Rb2Cu2US4 (C2/m) by ML-r2SCAN shifted to the HSE06 gap => photon energy hν at the 1 per micron onset of direct absorption 2.22 eV
CaSr2VO6 (calcium strontium vanadium oxide) (P1, #1) by ML-r2SCAN+U shifted to the HSE06 gap => photon energy hν at the 1 per micron onset of direct absorption 2.21 eV
Na5YMo4O16 (sodium yttrium molybdenum oxide) (I41/a, #88) by ML-r2SCAN shifted to the HSE06 gap => photon energy hν at the 1 per micron onset of direct absorption 5.50 eV
CaPm2O4 (calcium promethium oxide) (P63/mmc, #194) by ML-r2SCAN shifted to the HSE06 gap => photon energy hν at the 1 per micron onset of direct absorption 4.97 eV
LiEuHPO3 (C2, #5) by ML-r2SCAN+rVV10 shifted to the HSE06 gap => photon energy hν at the 1 per micron onset of direct absorption 2.80 eV
Sr2NiZrO6 (strontium nickel zirconium oxide) (Fm-3m, #225) by ML-r2SCAN+U shifted to the HSE06 gap => photon energy hν at the 1 per micron onset of direct absorption 2.60 eV
C8H11N3O4Ni (P-1, #2) by ML-r2SCAN+rVV10 shifted to the HSE06 gap => photon energy hν at the 1 per micron onset of direct absorption 4.29 eV
NdMg2PbSeF7 (Cm, #8) by ML-r2SCAN shifted to the HSE06 gap => photon energy hν at the 1 per micron onset of direct absorption 3.97 eV
NiCe2S2F4 (I4/mmm) by ML-r2SCAN shifted to the HSE06 gap => photon energy hν at the 1 per micron onset of direct absorption 1.92 eV
CaSb2Cl4F4 (Pm, #6) by ML-r2SCAN+rVV10 shifted to the HSE06 gap => photon energy hν at the 1 per micron onset of direct absorption 4.79 eV
Mn6SiPo4 (I4/mmm) by ML-r2SCAN+rVV10 shifted to the HSE06 gap => photon energy hν at the 1 per micron onset of direct absorption 1.42 eV
VW7(P2O7)8 (P-1, #2) by ML-r2SCAN+U shifted to the HSE06 gap => photon energy hν at the 1 per micron onset of direct absorption 1.60 eV
Rb2PdCl2F4 (P-1, #2) by ML-r2SCAN shifted to the HSE06 gap => photon energy hν at the 1 per micron onset of direct absorption 3.46 eV
C17H10ClBr3O2 (P-1, #2) by ML-r2SCAN+rVV10 shifted to the HSE06 gap => photon energy hν at the 1 per micron onset of direct absorption 3.56 eV
Ba3CaP2N6 (P-3m1, #164) by ML-r2SCAN shifted to the HSE06 gap => photon energy hν at the 1 per micron onset of direct absorption 2.90 eV
C6H12PON3 (R3m, #160) by ML-r2SCAN+rVV10 shifted to the HSE06 gap => photon energy hν at the 1 per micron onset of direct absorption 5.94 eV
P14H16N6O4 (P21, #4) by ML-r2SCAN+rVV10 shifted to the HSE06 gap => photon energy hν at the 1 per micron onset of direct absorption 3.87 eV
Se11H9NO4 (P-1, #2) by ML-r2SCAN+rVV10 shifted to the HSE06 gap => photon energy hν at the 1 per micron onset of direct absorption 2.48 eV
CsNaMgO2 (cesium sodium magnesium oxide) (C2/c, #15) by ML-r2SCAN shifted to the HSE06 gap => photon energy hν at the 1 per micron onset of direct absorption 4.59 eV
Sr2SiSe3S (P21/m, #11) by ML-r2SCAN+rVV10 shifted to the HSE06 gap => photon energy hν at the 1 per micron onset of direct absorption 3.75 eV
Cu2ReCl6 (copper rhenium chloride) (P21/c, #14) by ML-r2SCAN+rVV10 shifted to the HSE06 gap => photon energy hν at the 1 per micron onset of direct absorption 2.33 eV
Rb2YReN4 (rubidium yttrium rhenium nitride) (Pc, #7) by ML-r2SCAN shifted to the HSE06 gap => photon energy hν at the 1 per micron onset of direct absorption 3.42 eV
LaCePO2 (I4mm, #107) by ML-r2SCAN shifted to the HSE06 gap => photon energy hν at the 1 per micron onset of direct absorption 0.70 eV
Mn2NbCr3(PO4)6 (P1, #1) by ML-r2SCAN+U shifted to the HSE06 gap => photon energy hν at the 1 per micron onset of direct absorption 2.41 eV